ML estimates for real and hypothetical materials (not first-principles results)

ML-DFT-r2SCAN run on Nb3Cr3O (Fd-3m) finished: bulk modulus B_0 = 211 GPa
ML-DFT-r2SCAN run on Na2Li3ZnAgCl8 (P-4) finished: hole effective mass m_p* = 6 mₑ
ML-r2SCAN+U run on Sr6TiMn2Ru2W2O21 (P3m1) finished: bulk modulus B_0 = 170 GPa
ML-DFT-r2SCAN run on Ca2Ir5In2 (R-3m) finished: formation energy from the elements = -0.4 eV atom⁻¹